Estimates, from a fitted model

For each compound: ML-estimated characteristic Debye temperature [kelvin]; ML-estimated bulk modulus B [GPa]; ML-estimated Young modulus [GPa]; ML-estimated rigidity modulus [GPa]
Y(AgP)2 is 282, 85, 108, 40.8
FeTe2I is 160, 26.6, 38.7, 15.2
GdScFe4 intermetallic is 352, 114, 136, 54
thallium tin oxide Tl2Sn2O7 [No. 227] is 382, 185, 189, 72
Ga41Rh8 intermetallic is 305, 98, 121, 45.9
AlRhIn intermetallic is 334, 128, 163, 62
LuPd2 is 244, 142, 143, 50
Ca4Mg3MnGe4 is 341, 54, 89, 38.5
strontium calcium tantalum oxide Sr3CaTa2O9 is 428, 126, 181, 73
YbCu2Al2 intermetallic is 308, 90, 108, 41.5
ZnPd7 intermetallic [No. 225] is 280, 179, 142, 50.0
gold palladium telluride Au0.4Pd0.6Te2 is 187, 57, 64, 23.7
lanthanum manganese silicide LaMn9Si4 is 477, 116, 204, 84
CuIr2As3.9S0.1 is 285, 154, 157, 61
rhenium phosphide Re7P3 is 395, 316, 376, 149
YTa2BiIr3 intermetallic is 234, 192, 185, 69